Estimates, from a fitted model

For each compound: ML-estimated elastic modulus E [gigapascals]; ML-estimated bulk modulus [GPa]; ML-estimated enthalpy of formation ΔH_f [eV/atom]; ML-estimated linear thermal expansion coefficient [10⁻⁶ K⁻¹]
NbVW, 182, 240, -0.04, 6.4
manganese copper boride (Mn2CuB2), 266, 170, -0.26, 12
Ti<sub>0.66</sub>Nb<sub>0.34</sub>C, 496, 260, -0.92, 7.8
Ti<sub>0.342</sub>Zr<sub>0.038</sub>Ta<sub>0.53</sub>V<sub>0.09</sub>C, 498, 290, -0.81, 7.3
Yb<sub>2</sub>Mg<sub>3</sub>Co, 57, 42, -0.16, 18
Au<sub>1.7</sub>Pd<sub>0.3</sub>Pb<sub>0.951</sub>, 62, 90, -0.09, 19
ScO, 265, 170, -3.18, 12
Mg<sub>2</sub>RbInSi<sub>2</sub>, 66, 39, -0.22, 18
Al4Sb, 76, 61, -0.02, 13
Ti<sub>0.5</sub>Hf<sub>0.5</sub>B<sub>1.97</sub>, 563, 250, -1.10, 6.1
Sm<sub>2</sub>BaAl<sub>2</sub>O<sub>7</sub>, 239, 160, -3.63, 9
YbNi<sub>3</sub>Al<sub>9.1377</sub>Ta<sub>0.0923</sub> (R32), 178, 110, -0.47, 12
CdGaAgSe<sub>3</sub>, 46.4, 53, -0.58, 5.2
CoRe<sub>3</sub>B<sub>6</sub>C, 426, 340, -0.26, 6.8
TiZr<sub>4</sub>CNi<sub>0.01</sub>N<sub>3.99</sub>, 406, 240, -1.75, 7.9
Pt<sub>11</sub>Ni<sub>2</sub>, 207, 270, -0.01, 10
Ba0.92Ni4Sb8.43Sn3.57, 109, 78, -0.32, 14
TiNbBN, 472, 270, -1.32, 7.0
Ta<sub>4</sub>AlN<sub>3</sub>, 320, 280, -0.98, 8
Ti<sub>0.38</sub>Hf<sub>0.62</sub>N, 423, 270, -1.90, 8
Tb<sub>3</sub>FeAl<sub>3</sub>Si<sub>2</sub>, 160, 90, -0.70, 11
Co<sub>3</sub>Si<sub>4</sub> (C2/m), 233, 180, -0.39, 10
Cs2H2SeCl4O2, 12.5, 11, -1.30, 41
Ba<sub>2</sub>SnS<sub>2</sub>O<sub>2</sub>, 66, 53, -2.23, 13